# Neural-network predictions for real and hypothetical materials (not first-principles results)

## Fr2LiAsS4 (Fddd)
ML-r²SCAN+rVV10 shifted to the HSE06 gap results
threshold energy for direct absorption of 1 per micrometer: 3.5 eV